ML-r²SCAN gives Y3Ir2 in P2/c a min(E_non-FM) − EFM of 2 meV per magnetic atom.
ML-r²SCAN predicts that CaFeOsPt₂ in I-4m2, tetragonal has a stiffness matrix element C44 of 56.3 GPa.